Task: estimate the ML-r2SCAN+U result for Li4ScSbS6 [P3, trigonal].
Answer: shear modulus 24.9 GPa

Task: estimate the ML-DFT-HSE06 result for As on S's site in Ca5SeS4 [C2/m] (remark: further charges may be stable).
Answer: transition level above valence band (0/-1) 1.28 eV

Task: estimate the ML-r2SCAN+rVV10 result for two-layer TiNbTe4 (remark: this method failed a lab check).
Answer: work of separation 0.371 J/m²

Q: What does ML-DFT-r2SCAN give for Y12Fe6Zn [Im-3, cubic]?
A: The bulk modulus is 50.1 GPa.

Q: What does ML-DFT-r2SCAN give for ordered LiMg0.5Hg0.5P [I-42d, tetragonal]?
A: The estimated band gap is 1.31 eV.

Task: estimate the ML-r2SCAN+rVV10 result for amorphous Ge–Sn–Zn–O (16.4 at.% Ge, 15.1 at.% Sn, 2.7 at.% Zn and 65.8 at.% O) (remark: a learned potential made the glass).
Answer: Young's modulus 89 GPa

Q: What does ML-DFT-HSE06 give for Cu2SrV2O8 [C2/m, monoclinic]?
A: The estimated band gap is 3.71 eV.

Task: estimate the ML-DFT-HSE06 result for NaTlCaO3 [P21/m, monoclinic].
Answer: estimated band gap 2.30 eV

Task: estimate the ML-r2SCAN+rVV10 result for a film of P2/c GdTaO4(11-1) on F-43m ZnSe(110) (remark: this method failed a lab check).
Answer: work of separation 0.55 J/m²

Q: What does ML-r2SCAN+rVV10 give for amorphous B–O–N (46.5 at.% B, 20.9 at.% O and 32.6 at.% N) (remark: a learned potential made the glass)?
A: The formation energy is -1.51 eV/atom.

Q: What does ML-DFT-r2SCAN give for an isolated Si impurity in iron (Fe) [Im-3m, cubic]?
A: The heat of solution from its element is -1.07 eV.

Task: estimate the ML-r2SCAN on a learned potential's paths result for O migration by the vacancy mechanism in BiSn8O7 [Cmmm] (path: the easiest).
Answer: migration barrier 0.87 eV

Q: What does ML-DFT-r2SCAN give for Y11Ta3O24 [P1, triclinic]?
A: The hole mass is 8.0 m_e.

Q: What does ML-r2SCAN with HSE06 band edges give for antisite Sb on the vanadium sublattice in vanadium antimonate (VSbO4) [P21/m, monoclinic] (growth conditions giving the lowest defect formation energy) (remark: further charges may be stable)?
A: The formation energy with Fermi level in mid gap is 0.93 eV.

Q: What does ML-DFT-r2SCAN give for Rh15IrAs8 [P-42m, tetragonal]?
A: The shear modulus is 74 GPa.

Task: estimate the ML-r2SCAN+rVV10 with HSE06 band edges result for Pnma SrCaSi(100) with a Fm-3m CdF2(110) overlayer.
Answer: valence offset (film less substrate) -4.97 eV

Task: estimate the ML-DFT-r2SCAN result for AgBi2O3Cl [P21/m, monoclinic].
Answer: shear modulus 21.2 GPa

Q: What does ML-r2SCAN+rVV10 give for a film of C2/m NbSb2(20-1) on P63/mmc LaSeF(0001) (remark: this method failed a lab check)?
A: The work of separation is 0.50 J/m².

Task: estimate the ML model of a dielectric-dependent hybrid + SOC result for the Y0.5Bi0.5Sc0.75Lu0.25O3/AgNbO3 heterojunction, (001) orientation, at the in-plane lattice constant of Ba0.5Ca0.5HfO3 (remark: this method failed a lab check).
Answer: hole barrier from the first layer into the second 0.01 eV

Q: What does ML-DFT-r2SCAN give for Fe3Pt4(110) [I4/mmm, tetragonal]?
A: The work function is 5.04 eV.

Q: What does ML-DFT-r2SCAN give for LuBi3O6 [Pc, monoclinic] (T/K = 300)?
A: The isotopically pure lattice thermal conductivity is 1.41 W/(m K).

Task: estimate the ML-DFT-r2SCAN result for VPa2O6 [P-3m1, trigonal].
Answer: energy of formation -3.57 eV per atom

Task: estimate the ML-r2SCAN+rVV10 result for 1L-phosphorene on a Fe(110) electrode.
Answer: unrelaxed work of separation 3.87 J/m²

Q: What does ML-r2SCAN with HSE06's shift give for amorphous Bi–Ga–O (26.4 at.% Bi, 13.6 at.% Ga and 60 at.% O) (remark: a learned potential made the glass; this method failed a lab check)?
A: The estimated Tauc gap is 3.26 eV.

Q: What does ML-r2SCAN+rVV10 with HSE06 band edges give for P-43m Cu3NbS4(110) with a P63mc CdSe(11-20) overlayer?
A: The valence offset (film less substrate) is -0.27 eV.

Q: What does ML-r2SCAN+rVV10 with HSE06 band edges give for Fm-3m BaS(100) with a P4/nmm NdOBr(001) overlayer, lattice match 2 (remark: 4f levels left out)?
A: The valence offset (film less substrate) is -2.68 eV.

Q: What does ML-r2SCAN+rVV10 give for two-layer PbSb2S4 (remark: this method failed a lab check)?
A: The work of separation is 0.290 J/m².

Task: estimate the ML-HSE06, on the structure from r2SCAN+U result for Al4Ru2O9 [P-3c1, trigonal].
Answer: electronic permittivity 4.96

Task: estimate the ML-DFT-r2SCAN result for La16Al3Zn12Ga2Pd(100) [I-4, tetragonal].
Answer: work function 3.17 eV

Task: estimate the ML-DFT-r2SCAN result for Ba6AuCu5 [Cmmm, orthorhombic].
Answer: bulk modulus 26.5 GPa

Q: What does ML-DFT-r2SCAN give for FeMoB glass (atomic ratio Fe:Mo:B = 86:4:10) (remark: a learned potential made the glass; the modulus is about 15% above a fully relaxed glass's)?
A: The Young's modulus is 155 GPa.

Task: estimate the ML-DFT-HSE06 result for SbAsSe3(001) [Pnma, orthorhombic] (from the bulk band edges).
Answer: ionization potential 5.33 eV